Estimates, from a fitted model

Columns: ML-estimated band gap [eV]; ML-estimated volume per atom [Å^3]; ML-estimated volume modulus [GPa]; ML-estimated rigidity [GPa]
Ag2ZrF2(SO3)2 is 3.53, 14.17, 37.2, 15.7
In2ZnSe3Te is 1.72, 28.3, 36.3, 18.9
PtHgC4S4N4 is 2.75, 20.0, 12.7, 7.2
Sm1.6Lu0.4O3 (Ia-3) is 4.88, 15.75, 141, 60
Si0.02Ge0.98 is 0.74, 22.7, 74, 49.8
Cd12Ge17(Lu4O29)2 is 4.12, 12.84, 125, 47.3
Mg4V2Se6O21 is 2.97, 12.95, 48.6, 32.9
As4C3 (P-42_1c) is 1.61, 19.28, 21.7, 12.4
B2As2Te5 is 1.07, 26.5, 25.3, 13.5
Ag2Na13Sb5 is 1.09, 28.3, 23.7, 13.2
Cs2Si3P2O10 is 6.74, 16.60, 33.7, 22.2
Na2Si2HgS6 (Cc) is 2.93, 23.2, 27.3, 12.7
NaCuIn2Se4 is 1.31, 26.7, 38.9, 13.2
Ga5C3N is 1.57, 12.42, 143, 90
InN0.64P0.36 is 0.66, 18.55, 101, 46.3
CsZnCl0.93Br2.07 is 5.37, 33.6, 12.0, 6.1
CrScTeS6 is 1.20, 21.5, 36.8, 21.9
Tl2HgSiSe4 is 1.51, 27.1, 27.4, 11.1
C0.01B0.99Br3 is 4.49, 30.8, 6.7, 3.61
Fe0.57Cu0.43Cr2S4 is 0.71, 17.35, 89, 39.8
Sr9Ni6Ge3Te2O15 is 1.41, 16.12, 88, 43.0
Ga2BeO4 is 5.65, 9.24, 210, 107
K0.3Rb0.7IO4 is 3.47, 18.38, 20.9, 10.4
CuEuCeO3 is 1.96, 15.22, 100, 46.1
ReCoCa2O6 is 0.73, 11.42, 171, 62
SnZnLi2Te4 is 1.08, 30.4, 28.3, 11.3
HgRbAsSe3 is 1.83, 29.9, 18.6, 9.7
O12PbV4 is 1.98, 14.26, 46.0, 22.7
VCsSi2O6 is 2.72, 14.29, 74, 42.9
NbSnIr0.89Pt0.11 is 0.76, 19.64, 171, 74
Sb0.06Os0.94O2 is 0.73, 10.86, 273, 102
Cd0.11Hg0.89Se is 0.57, 28.1, 55, 14.9